Throughout this document, values are a machine-learned model's estimates of what the named functional would produce, not calculations or measurements. Some random noise has been added.

Property: work of separation; system: the Au(001)/rutile-type SnO2(100) junction incorporating S at an areal density of 5.5 nm^-2 (remark: not checked against measurements); ML-r2SCAN value: about 0.0 J/m².
Result for the O_Ge substitutional defect in the first coordination shell of the Ta interstitial in Ge, ML-HSE06 level, pair stabilization energy (energy saved by combining two neutral defects into a neutral complex): 3.20 eV.
Based on ML-HSE06, the pairwise binding energy for S on the O sublattice next to the Al interstitial in SrTiO3 (I4/mcm) (remark: all defects neutral) is estimated at about 0.8 eV.
The binding energy (drop in energy from two distant neutral defects to one neutral pair) for a complex of Ti occupying one Ca site and O occupying one F site at nearest-neighbour separation in CaF2 (Fm-3m), according to ML-HSE06, is 7.17 eV.
With exchange and correlation described by ML-r2SCAN, the dopant segregation energy (best interface site relative to the semiconductor interior, negative if the interface is preferred) for Zn at a site normally held by Si at the buried interface of Tl-covered Si(001) (remark: an idealized interface) is -1.7 eV.
As for the Sn(100)/Ga-ended 211 MAX-type Ti2GaC(0001) junction incorporating 14.4 atoms of F per square nanometre (remark: this method has passed no lab check, and failed one on pairs that react), the separation energy per unit area (after relaxation, impurity kept on the side that minimizes the energy) with ML-r2SCAN+rVV10 comes out at 0.7 J/m2.
In the ML-HSE06 description of a defect pair in bulk 2H-MoS2 with F on the S sublattice next to Mg occupying one Mo site, the binding energy (neutral pair relative to its separate neutral parts, positive if bound) is about 2.0 eV.
In the ML-r2SCAN description of Pt at an interstitial site sitting between the TaCr2 (relaxed from COD 1527318) film and the Ge(001) surface (remark: an idealized interface), the dopant segregation energy (best interface site relative to the semiconductor interior, negative if the interface is preferred) is -2.8 eV.
Question: For the TiN(001)/TiO2(100) (rutile structure) boundary decorated with an amount of N equivalent to 1/2 ML (remark: not checked against measurements), what is the relaxed separation energy per unit area in ML-r2SCAN? Answer: about 0.4 J/m2.
If you need the pair binding energy (neutral charge states, negative if unbound) for Cl on the O sublattice directly beside the Al_i defect in bixbyite Sc2O3, ML-HSE06 gives -1.0 eV.
ML-HSE06 puts the pair stabilization energy (energy saved by combining two neutral defects into a neutral complex) for one Mn atom in place of a host Ge atom immediately neighbouring one Be atom in place of a host Si atom in SiGe (F-43m) at about 0.56 eV.
ML-HSE06 | one Li atom in place of a host Ti atom next to Pd at an interstitial site in anatase TiO2 | neutral complex binding energy | 4.2 eV
The entry for a pair of adjacent defects in tetragonal SrTiO3 comprising an interstitial Cr atom and one F atom in place of a host O atom records the ML-HSE06 defect binding energy (pair and separate parts all uncharged, positive means bound) as about -0.4 eV.
The ML-HSE06 prediction for the pair binding strength (energy by which the neutral pair lies below its separate neutral constituents) of Ti at a site normally held by W adjacent to a single Pt adatom in monolayer WSe2 is 1.94 eV.
In ML-r2SCAN, the work of separation associated with Pd(111) on tungsten carbide-type MoC(10-10) with a sheet density of 7.3e14 S atoms per cm² trapped beneath the film (remark: not checked against measurements) is 0.96 J/m2.
